Machine-learning estimates, not calculations

We ran ML-r2SCAN+rVV10 on a MnIr(110)/TaB₂(0001) stack and found that its W_sep is 5.33 J m-2.